Neither calculated nor measured, every value below is a machine-learned model's estimate of what the named method would find. Some random noise has been added.

Evaluating the complex binding energy (sum of the two neutral formation energies minus that of the neutral pair) for the nearest-neighbour pair of Hf at an interstitial site and interstitial Al in SiGe with ML-estimated HSE06 gives 1.18 eV.
The ML-estimated HSE06 result for the binding energy (separated minus paired, all defects neutral) of one B atom in an interstitial position in the first coordination shell of Se at a site normally held by Ge in germanium is 2.4 eV.
According to ML-estimated HSE06, the defect-pair binding energy for Li at an interstitial site in the first coordination shell of Mg substituting for Ge in SiGe, ordered as zinc blende (the real alloy is random) (remark: all defects neutral) equals about 2.1 eV.
ML-estimated HSE06 defect binding energy (pair and separate parts all uncharged, positive means bound) for the first-neighbour pair formed by a single Co atom replacing Ge and the B_Si substitutional defect in SiGe: -0.3 eV.
For a defect pair in Si with Mo at an interstitial site next to interstitial N, the binding energy (neutral pair relative to its separate neutral parts, positive if bound) expected from ML-estimated HSE06 is 1.7 eV.
Based on ML-estimated HSE06, the pair binding strength (energy by which the neutral pair lies below its separate neutral constituents) for the nearest-neighbour pair of the Li-on-Si substitution and a single Bi atom replacing Si in SiGe, ordered as zinc blende (the real alloy is random) is estimated at 1.5 eV.
